Machine-learning estimates

formula & space group & method & remark & result \\
\hline
Cr₃C₂(001)/BAs(110) interface & - & ML-r²SCAN+rVV10 with HSE06 band edges & this method failed a lab check & electron barrier 1.18 eV \\
Sr4PbCl10 & I4/m & ML-hybrid DFT (HSE06) & - & predicted band gap 5.65 eV \\
AuAl₂(111) contact to single-layer arsenene & - & ML-r²SCAN+rVV10 & - & unrelaxed work of separation 0.78 J/m² \\
β-Al1.25In0.5Ga0.25O3/β-Al1.5In0.5O3 on β-Al0.5Ga1.5O3(−201) & - & an ML model of a dielectric-dependent hybrid with spin–orbit coupling & this method failed a lab check & hole barrier from the first layer into the second 0.16 eV \\